Machine-learning estimates, not calculations

With ML-predicted HSE06, we obtain for a Sr atom occupying a Ga site paired with a Ti atom occupying a Ga site in β-Ga2O3 (remark: shallow levels aren't counted) an energy of the 0/-1 transition above the valence band top of 4.17 eV. With ML-predicted HSE06, we obtain for the Na_Si-S_C pair in 3C-SiC (F-43m) (remark: shallow levels aren't counted) an energy of the +1/0 transition above the valence band top of 0.47 eV. With ML-predicted HSE06, we obtain for the Cd-on-Hf substitution as a nearest neighbour of a single Ti atom replacing Hf in HfO2 (Pca21) a binding energy (positive if they attract) (Cd_Hf(-2) + Ti_Hf(0) → Cd_Hf–Ti_Hf(-2)) of 0.26 eV. With estimated HSE06, we obtain for the 1NN complex of Co at an interstitial site with I on the O sublattice in cubic Y2O3 (Ia-3) (remark: shallow levels aren't counted) a ε(+2/+1) referenced to the valence band edge of 3.92 eV. With estimated HSE06, we obtain for the 1NN complex of Ge on the In sublattice with Ag at a site normally held by In in ZB InP (remark: shallow levels aren't counted) a transition level for +1/0 relative to the VBM of 0.02 eV. Calculations on interstitial O with Y at a site normally held by Zr as its nearest neighbour in monoclinic ZrO2 (P21/c) with surrogate HSE06 (remark: shallow levels aren't counted) yield a position of the -1/-3 level above the VBM of 2.65 eV. Calculations on Br on the O site next to Mn on the La site in rhombohedral LaAlO3 with ML-predicted HSE06 yield a binding energy (attraction positive) for Br_O(+1) + Mn_La(-1) → Br_O–Mn_La(0) of 0.92 eV. With surrogate HSE06, we obtain for Se at a site normally held by O with the Li_i defect as its nearest neighbour in α-Al2O3 (remark: shallow levels aren't counted) a thermodynamic +4/+3 level above the valence band of 0.08 eV.